Estimates, from a fitted model

For each compound: ML-estimated band gap E_g [eV]; ML-estimated heat of formation [eV per atom]; ML-estimated volume per atom [Å³]; ML-estimated thermal conductivity [W/m·K]
GaTiSe4: 0.75, -0.9, 23.7, 1.5
TaCuO4: 1.9, -2.1, 11.21, 4.3
KSc3As2Se10: 1.4, -1.1, 26.3, 1.0
TeSe1.9S0.1: 1.3, -0.01, 28.5, 1.0
Cu3NbS3.86O0.14: 2.5, -0.72, 20.3, 3.5
Rb3Li(MoO4)2: 4.6, -2.2, 18.53, 1.4
IrSbS3: 1.2, -0.42, 20.0, 4.1
Rb2NaNdCl6: 6.3, -2.4, 30.8, 0.8
Cs2Zr0.98Sc0.02I5.97: 2.2, -1.5, 43.8, 0.45
Co3FTlS3: 1.1, -0.71, 17.20, 2.1
B(AgSe)3: 1.8, -0.13, 21.2, 0.38
Cd0.8In2.1Ag0.1Te3.94S0.06: 1.0, -0.42, 34.3, 1.0
Gd0.8Dy1.2O3: 5.3, -3.8, 15.05, 3.7
TiS2.95Te0.05: 1.0, -1.2, 18.63, 2.8
Ho0.92In0.08HO: 3.5, -2.4, 12.33, 2.6
SnP4Cd4: 0.9, -0.19, 23.3, 1.9